ML-DFT-HSE06 predicts that orthorhombic CrNb$_2$O$_5$N (Pmn2$_1$, No. 31) has a high-frequency dielectric constant of 6.3. ML-r²SCAN+rVV10 gives Ru(0001) on BaF2(110) (fluorite structure) (remark: this method failed a lab check) a work of separation (WoS) of 0.5 J m⁻². ML-DFT-PBEsol gives orthorhombic Sc$_2$Au$_3$C$_5$ (Cmc2$_1$, No. 36) an electron-phonon resistivity at 300 K of 39 μΩ cm. ML-DFT-r2SCAN predicts that monoclinic Ba$_6$Hf$_{10}$Ta$_{10}$N$_9$ (C2/m, No. 12) has a Drude plasma energy ħΩ_p of 2.3 eV. ML-DFT-r2SCAN gives Al5C3N (P63/mmc) an average linear thermal expansion coefficient at 300 K of 6 ppm/K. ML-DFT-r2SCAN predicts that Na2AgAlP2 (Cmce) has a total (electronic + ionic) dielectric constant of 14. ML-r²SCAN+rVV10 with HSE06 band edges predicts that P63/mmc Ti2GaN(10-10) on I4/mmm Ba2SnO4(001) (remark: this method failed a lab check) has an electron Schottky barrier of 0.5 eV. ML-r²SCAN with HSE06 band edges gives Zn on Ga's site in In2GaN3 (Cm) (remark: further charges may be stable) an ε(-/0) − E$_v$ of 0.2 eV. ML-DD-RSH-CAM gives a P atom occupying a B lattice site (PB) in takedaite (calcium orthoborate) (remark: further charges may be stable) an ε(-/0) − E$_v$ of 6.3 eV. ML-DFT-HSE06 predicts that Bi on At's site in NaSr2Li2CaAt9 (Pmma) (remark: further charges may be stable) has an ε(0/+) − E$_v$ of 1.2 eV. ML-DFT-r2SCAN gives monoclinic Cs$_2$NbF$_6$ (C2/m, No. 12) an effective mass (holes) of 40 mₑ. ML-r²SCAN+rVV10 predicts that Pm-3m NiAl(110) on F-43m ZnSe(110) (remark: this method failed a lab check) has a work of interfacial separation of 1.0 J m⁻². ML-r²SCAN+rVV10 gives ML Bi$_2$Te$_3$ contacted by Hf (10-10) an ideal work of separation (unrelaxed) of 3.9 J m⁻². ML-DFT-r2SCAN gives La2SO6 (P321) (temperature: 300) a κ$_L$ (avg., isotopically pure, 300 K, r2SCAN-BTE) of 2.7 W/(m·K). ML-DFT-r2SCAN gives Y4GaN5 (P1) a shear modulus of 87 GPa. ML-r²SCAN+rVV10 predicts that orthorhombic Lu(OH)$_2$Cl (Pnma, No. 62) has a heat of formation of -2.3 eV atom⁻¹. ML-HSE06+SOC gives Zn0.1875Mg0.8125Se/Al0.1875Ga0.8125As0.3125Sb0.6875 on CdSe(001) (remark: this method failed a lab check) a hole barrier from Zn$_{0.1875}$Mg$_{0.8125}$Se into Al$_{0.1875}$Ga$_{0.8125}$As$_{0.3125}$Sb$_{0.6875}$ of -1.9 eV. ML-r²SCAN+rVV10 with HSE06 band edges predicts that SrN$_2$O$_6$ (110)/orthorhombic CaSnO$_3$ (010) has a hole barrier from SrN$_2$O$_6$ into CaSnO$_3$ of -1.3 eV. ML-r²SCAN with HSE06 band edges predicts that the Nb$_2$Se$_3$/Ge (110) interface (remark: this method failed a lab check) has an electron Schottky barrier of 0.5 eV. ML-HSE06+SOC gives the GaSb/CdSe heterojunction grown on GaSb(001) (remark: this method failed a lab check) an electron barrier from GaSb into CdSe of -0.6 eV. ML-DFT-r2SCAN predicts that Y in W at 850 K has a free energy of grain boundary segregation of -1.9 eV. ML-r²SCAN with HSE06 band edges gives N on O's site in HfO2 (P21/c) (in the growth that favours it most) (remark: further charges may be stable) a ΔH$_f$ (E$_F$ = E$_{VBM}$ + E$_g$/2) of 1.3 eV. ML-r²SCAN+U predicts that tetragonal Cs$_2$CrIF$_6$ (I4/mmm, No. 139) has a conduction-band effective mass of 6 mₑ. ML-DFT-r2SCAN predicts that a crystalline ZrC/a-ZrO$_2$ gate stack (remark: a learned potential made the glass; this method failed a lab check) has an effective gate work function φ$_m$,eff of 4.4 eV. ML-DFT-r2SCAN gives CaPb3 on BP(001) an interfacial energy of 0.5 J m⁻². ML-DFT-r2SCAN gives the (001) face of monoclinic Zr$_4$Tc$_4$As$_2$Os$_6$C$_3$ (Cm, No. 8) a surface energy of 2.1 J m⁻². ML-r²SCAN+U gives monoclinic Mn$_3$ReWO$_8$ (C2/c, No. 15) a heat of formation of -2.0 eV atom⁻¹. ML-r²SCAN+rVV10 gives monoclinic Mn$_2$HgTeS$_2$ (Cm, No. 8) an effective mass (holes) of 0.9 mₑ. ML-DFT-r2SCAN gives orthorhombic ordered AuMg$_{0.25}$Zn$_{0.75}$ (Pmmm, No. 47) an estimated E$_{gap}$ of 0.0 eV. ML-DFT-r2SCAN gives the (010) face of orthorhombic Hf$_4$MoN (Aem2, No. 39) a surface energy of 2.2 J m⁻². ML-DFT-r2SCAN predicts that tetragonal SrPd$_4$Ga$_2$ (P4$_2$/mnm, No. 136) has a heat of formation of -0.7 eV atom⁻¹. ML-DFT-HSE06 predicts that Si3GeS8 (P-3m1) has an estimated E$_{gap}$ of 1.5 eV.